Within ML-PBEsol, Co2CuGa (No. 225) is found to have a phonon-limited resistivity at 300 K of 8.3 μΩ cm. LiMnCu2As2 (No. 164) was studied in ML-r²SCAN, where its phonon-limited resistivity at 300 K equals 44.3 μΩ cm. Within ML-r²SCAN, Y6Mn2Fe4Co3Si12 (No. 47) is found to have a phonon-limited resistivity at 300 K of 81 μΩ cm. W2AlB2 (No. 59) was studied in ML-r²SCAN, where its phonon-limited resistivity at 300 K equals 21.3 μΩ cm. Mg35Ir (No. 187) was studied in ML-PBEsol + SOC, where its phonon-limited resistivity at 300 K equals 14.7 μΩ cm. Within ML-PBEsol, Co3Cu (No. 47) is found to have a phonon-limited resistivity at 300 K of 3.11 μΩ cm. Within ML-r²SCAN, V3GeC (No. 63) is found to have a phonon-limited resistivity at 300 K of 52 μΩ cm. Within ML-r²SCAN, Bi2O (No. 58) is found to have a phonon-limited resistivity at 300 K of 52 μΩ cm. CaCuBe3 (I4mm) was studied in ML-PBEsol, where its phonon-limited resistivity at 300 K equals 12.3 μΩ cm. Tm11S14 (No. 12) was studied in ML-r²SCAN, where its phonon-limited resistivity at 300 K equals 40.1 μΩ cm. Within ML-r²SCAN, Sr3Pd2Ag9 (No. 71) is found to have a phonon-limited resistivity at 300 K of 10.5 μΩ cm. CaY2Ga4Cu2Si2 (I4mm) was studied in ML-r²SCAN, where its phonon-limited resistivity at 300 K equals 25.4 μΩ cm. Nb5MoB12 (No. 166) was studied in ML-r²SCAN, where its phonon-limited resistivity at 300 K equals 14.3 μΩ cm. MoPdB4 (No. 59) was studied in ML-PBEsol, where its phonon-limited resistivity at 300 K equals 16.1 μΩ cm. Within ML-PBEsol, Co7Rh (No. 116) is found to have a phonon-limited resistivity at 300 K of 5.5 μΩ cm. Within ML-PBEsol, TiFe6Sn6 (No. 191) is found to have a phonon-limited resistivity at 300 K of 125 μΩ cm.